Learned estimates of DFT results for possibly hypothetical materials

ML-r2SCAN+U shifted to the HSE06 gap predicts that monoclinic RaZr(AsO$_{4}$)$_{2}$ (C2/m, No. 12) has a refractive index at 589 nm of 1.7. ML-r2SCAN+rVV10 gives hexagonal BaZrTe$_{3}$ (P6$_{3}$/mmc, No. 194) a cohesive energy with spin-orbit coupling of 4.4 eV/atom.